| crystal | symmetry | theory | remark | predicted onset–gap separation (E_onset − E_gap) [eV] |
|---|---|---|---|---|
| Mg₂PTe | R3m, No. 160 | ML-r²SCAN shifted to the HSE06 gap | - | 0.93 |
| HoAsO₄ | P2₁/c, No. 14 | ML-r²SCAN shifted to the HSE06 gap | 4f levels left out | 0.29 |